Rough figures, taken from calculations and perturbed at random

{"formula": "rhombohedral YOF", "case": "P_{i} diffusion, 1- charge state", "xc": "approximate r²SCAN", "ΔE_m for 3D migration [eV]": 1.24}
{"formula": "wurtzite GaN", "sg": "P63mc", "case": "Fe on Ga's site next to interstitial H", "xc": "approximate HSE", "complex binding energy for neutral pair from neutral constituents (positive = bound) [eV]": 1.77}